About these data: all values are estimated by a machine-learned model of the named method and are neither calculated nor measured. Some random noise has been added.

In the case of Cl on C's site next to Cr on Si's site in 4H-SiC (P63mc), the E_bind for neutral pair from neutral constituents (positive if bound) from ML-HSE06 is 3.4 eV.
The predicted binding energy (neutral defects, positive if bound) for interstitial Co next to interstitial Pd in 3C-SiC (F-43m), using ML-HSE06, is 2.4 eV.
When a Hf interstitial adjacent to a Pt interstitial (Hf_i–Pt_i) in InP is treated with ML-HSE06, the pairing energy for neutral pair from neutral constituents (energy released on pairing) is 1.1 eV.
Note on an interstitial sulfur atom paired with an interstitial copper atom in wurtzite BeO (P6_3mc, no. 186): binding energy (positive if they attract) (between neutral defects) with ML-HSE06 is about 4.9 eV.
Property: association energy for neutral pair from neutral constituents (energy cost of separating the pair); system: a La_Si-Ta_Si pair in beta-Si3N4; ML-HSE06 value: 4.7 eV.
For the neutral binding energy (referenced to the two isolated neutral defects, positive if pairing is favoured) of the nearest-neighbour configuration of one vanadium atom adsorbed on the sheet and substitutional B on the Te site in MoTe2 monolayer, ML-HSE06 yields 1.5 eV.
The table lists the ML-HSE06 binding energy (positive if they attract) (between neutral defects) for a defect pair of a vacant Be site and C at the Be position in wurtzite BeO (P6_3mc) as about 6.99 eV.
At the ML-HSE06 level, the complex binding energy (neutral defects, positive = bound) for Y on C's site next to interstitial F in C (Fd-3m) is 2.8 eV.
Q: What is the ML-HSE06 pair binding energy (neutral defects, energy released on pairing) for the iron–molybdenum complex (Fe_i–Mo_i) in ZnTe? A: about 2.2 eV.
Here the binding energy (positive if they attract) (between neutral defects) for a sulfur dopant on an arsenic site complexed with the scandium interstitial in cubic BAs is given by ML-HSE06 as 1.10 eV.
The ML-HSE06 binding energy (positive if they attract) (between neutral defects) for a W–O defect pair (W_i–O_i) in ceria (CeO2) (Fm-3m) is 2.2 eV.
The ML-HSE06 number for the neutral-pair binding energy (positive when the pair is more stable than its separate neutral parts) of one S atom adsorbed on the sheet with Ni on the Mo sublattice as its nearest neighbour in MoSe2 monolayer is 0.85 eV.
Question: For Mn on Si's site next to interstitial S in beta-Si3N4 (P63/m), what is the E_bind (isolated defects minus complex) for neutral defects in ML-HSE06? Answer: 2.7 eV.
At the ML-HSE06 level, the binding energy Eb for neutral pair from neutral constituents (positive = bound) for Cd on Si's site next to Ta on Si's site in beta-Si3N4 (P63/m) is 4.60 eV.
Based on ML-HSE06, the binding energy (positive means attraction) for neutral pair from neutral constituents for antimony replacing oxygen adjacent to a titanium interstitial in alpha-aluminium oxide is estimated at 5.2 eV.
With the ML-HSE06 functional, the pair binding energy (positive = bound) for neutral pair from neutral constituents for a complex of a Mo atom occupying a Zr lattice site and a Ba atom occupying a Zr lattice site in baddeleyite (ZrO₂) works out to 2.4 eV.
[ML-HSE06] The binding energy (positive if they attract) (between neutral defects) for a Sc_i-Bi_N pair in BN (F-43m) is about 0.57 eV.
Evaluating the pair binding energy for neutral pair from neutral constituents (energy cost of separating the pair) for the Se–Sc complex (Se_O–Sc_i) in theta-Al2O3 with ML-HSE06 gives 0.1 eV.
